Estimated by a model fitted to DFT

orthorhombic BaPd (010) deposited on rhombohedral RbLaO$_2$ (0001) by surrogate r2SCAN+rVV10 (remark: this method failed a lab check: work of separation) -> work of separation 0.2 J/m²
P63/mmc NiAs(10-11) on Cmcm BaZnOS(010) by surrogate r2SCAN+rVV10 (remark: this method failed a lab check: work of separation) -> work of separation 0.9 J/m²
Ca (111) in contact with NiSi$_2$ (111) by surrogate r2SCAN+rVV10 (remark: this method has passed no lab check, and failed one on pairs that react) -> work of separation 2.7 J/m²
hexagonal PtSn (10$\bar{1}$1) deposited on cubic Ti$_3$InN (100) by surrogate r2SCAN+rVV10 -> work of separation 3.2 J/m²
orthorhombic RuB$_2$ (001) deposited on orthorhombic Cu$_2$SnTe$_3$ (101) by surrogate r2SCAN+rVV10 -> work of separation 2.3 J/m²
tetragonal SrCu$_2$O$_2$ (100) deposited on orthorhombic SnWO$_4$ (010) by surrogate r2SCAN+rVV10 -> work of separation 1 J/m²
I41/amd Sn(101) on Pnma Nb2C(100) by surrogate r2SCAN+rVV10 -> work of separation 3 J/m²
hexagonal YB$_2$ (11$\bar{2}$0) deposited on hexagonal LiPd (10$\bar{1}$1) by surrogate r2SCAN+rVV10 -> work of separation 2.4 J/m²
cubic GaSb (111)A deposited on cubic InP (111)B by surrogate r2SCAN+rVV10 -> work of separation 2 J/m²
cubic CuAu$_3$ (110) deposited on hexagonal NbGe$_2$ (10$\bar{1}$0) by surrogate r2SCAN+rVV10 -> work of separation 2.7 J/m²
Im-3m Mo(100) on Fm-3m NaH(100) by surrogate r2SCAN+rVV10 (remark: this method failed a lab check: work of separation) -> work of separation 1.2 J/m²
P21/c MoO2(010) on C2/c GdNbO4(110) by surrogate r2SCAN+rVV10 (remark: this method failed a lab check: work of separation) -> work of separation 1 J/m²